{"compound": "H13C9NO8", "space_group": "P-1", "method": "ML-HSE06 hybrid DFT", "estimated band gap including spin-orbit coupling [eV]": 3.58}
{"compound": "RaPb3Cl8", "space_group": "Pm-3m", "method": "ML-HSE06 hybrid DFT", "estimated band gap including spin-orbit coupling [eV]": 3.90}
{"compound": "monoclinic Na3ZrCr6Rh3O26", "space_group": "P2/c, #13", "method": "ML-r2SCAN meta-GGA", "estimated band gap including spin-orbit coupling [eV]": 0.88}
{"compound": "tetragonal Ca2LaY5Te8", "space_group": "P4/mmm, #123", "method": "ML-r2SCAN meta-GGA", "estimated band gap including spin-orbit coupling [eV]": 0.00}
{"compound": "triclinic NaHg2GaF4", "space_group": "P1, #1", "method": "ML-r²SCAN+rVV10", "estimated band gap including spin-orbit coupling [eV]": 0.30}
{"compound": "monoclinic RbSrVS4", "space_group": "P21/m, #11", "method": "ML-HSE06 hybrid DFT", "estimated band gap including spin-orbit coupling [eV]": 2.42}
{"compound": "hexagonal HoPd6Sb6", "space_group": "P6/mmm, #191", "method": "ML-r2SCAN meta-GGA", "remark": "4f levels left out", "estimated band gap including spin-orbit coupling [eV]": 0.00}
{"compound": "GdMn2PaO8", "space_group": "P21/m", "method": "ML-r²SCAN+U", "estimated band gap including spin-orbit coupling [eV]": 1.38}
{"compound": "La2Mn2Ga12Ni4Sn", "space_group": "P4/nmm", "method": "ML-r2SCAN meta-GGA", "estimated band gap including spin-orbit coupling [eV]": 0.00}
{"compound": "cubic Ac3BiS3", "space_group": "P213, #198", "method": "ML-HSE06 hybrid DFT", "estimated band gap including spin-orbit coupling [eV]": 1.15}
{"compound": "cubic YbOs", "space_group": "Pm-3m, #221", "method": "ML-r2SCAN meta-GGA", "estimated band gap including spin-orbit coupling [eV]": 0.00}
{"compound": "monoclinic MnPdAu", "space_group": "Pm, #6", "method": "ML-r2SCAN meta-GGA", "estimated band gap including spin-orbit coupling [eV]": 0.00}